Surrogate-model predictions

GaN, hafnium-aluminum pair (HfGa–AlGa) by ML-estimated HSE06 → binding energy of the complex (positive = bound) for E<sub>F</sub> at the VBM 0.02 eV
zinc-blende CdTe [F-43m], Ag on Cd's site next to Si on Cd's site by surrogate HSE06 → binding energy of the complex (positive = bound) for (Ag<sub>Cd</sub>–Si<sub>Cd</sub>)<sup>+1</sup> formed from Ag<sub>Cd</sub><sup>-1</sup> + Si<sub>Cd</sub><sup>+2</sup> 0.64 eV
bixbyite In<sub>2</sub>O<sub>3</sub> [Ia-3, No. 206], tungsten-titanium pair (WIn–TiIn) by estimated HSE06 → binding energy of the complex (positive = bound) for (Ti<sub>In</sub>–W<sub>In</sub>)<sup>+3</sup> formed from Ti<sub>In</sub><sup>+1</sup> + W<sub>In</sub><sup>+3</sup> + e⁻ -0.51 eV
m-ZrO<sub>2</sub>, chromium-scandium pair (Cr<sub>i</sub>–Sc<sub>Zr</sub>) by ML-estimated HSE06 (remark: shallow levels aren't counted) → transition level ε(+1/0) measured from the VBM 3 eV
theta-Al<sub>2</sub>O<sub>3</sub>, carbon-gallium pair (C<sub>i</sub>–Ga<sub>Al</sub>) by ML-estimated HSE06 (remark: shallow levels aren't counted) → transition level ε(+2/+1) measured from the VBM 1.76 eV
Si2N2O [Cmc21], Cl on O's site next to In on Si's site by ML-estimated HSE06 → binding energy of the complex (positive = bound) for (Cl<sub>O</sub>–In<sub>Si</sub>)<sup>-2</sup> formed from Cl<sub>O</sub><sup>-1</sup> + In<sub>Si</sub><sup>-1</sup> -0.09 eV
beta-Ga2O3 [C2/m], Al on Ga's site next to Mo on Ga's site by ML-estimated HSE06 → binding energy of the complex (positive = bound) for (Al<sub>Ga</sub>–Mo<sub>Ga</sub>)<sup>0</sup> formed from Al<sub>Ga</sub><sup>0</sup> + Mo<sub>Ga</sub><sup>0</sup> -0.01 eV
NiSi<sub>2</sub> [Fm-3m, No. 225], vacancy-mediated tin diffusion on the nickel sublattice, fluorite-type by ML-r2SCAN → migration barrier 3.64 eV
BeO [P6<sub>3</sub>mc, No. 186], sulfur diffusing interstitially, wurtzite, 2- charge state by ML-HSE06 → migration barrier 1.24 eV
α-quartz GeO2 [P3121], Se on O's site next to Sn on Ge's site by ML-predicted HSE06 (remark: shallow levels aren't counted) → transition level ε(+4/+3) measured from the VBM 0.16 eV
CuAu-I ordered In<sub>0.5</sub>Ga<sub>0.5</sub>As, zinc-strontium pair (ZnGa–SrIn), ordered alloy structure by surrogate HSE06 (remark: shallow levels aren't counted) → transition level ε(0/-1) measured from the VBM 0.07 eV
GaP, fluorine-cobalt pair (F<sub>i</sub>–Co<sub>i</sub>) by estimated HSE06 (remark: shallow levels aren't counted) → transition level ε(+2/0) measured from the VBM 0.03 eV
Si, sodium-manganese pair (Na<sub>i</sub>–Mn<sub>i</sub>) by ML-HSE06 (remark: shallow levels aren't counted) → transition level ε(+1/0) measured from the VBM 1.06 eV
2H-WSe<sub>2</sub> [P6<sub>3</sub>/mmc, No. 194], potassium-aluminum pair (K<sub>i</sub>–Al<sub>W</sub>) by ML-predicted HSE06 → binding energy of the complex (positive = bound) for (Al<sub>W</sub>–K<sub>i</sub>)<sup>-2</sup> formed from Al<sub>W</sub><sup>-3</sup> + K<sub>i</sub><sup>+1</sup> 1.25 eV
cubic CeO2, Fe dopant on a Ce site paired with a Sn dopant on a Ce site by ML-HSE06 (remark: shallow levels aren't counted) → transition level ε(-2/-3) measured from the VBM 3.36 eV
InGaZnO<sub>4</sub> [P2/m, No. 10], oxygen-cadmium pair (O<sub>i</sub>–Cd<sub>Zn</sub>), ordered alloy structure by estimated HSE06 (remark: shallow levels aren't counted) → transition level ε(+1/0) measured down from the CBM 2.27 eV